# A fitted model's guesses for known or invented materials

1. amorphous Co40B47Si13: ML-r²SCAN (remark: a learned potential made the glass; the modulus is about 15% above a fully relaxed glass's) E 212 GPa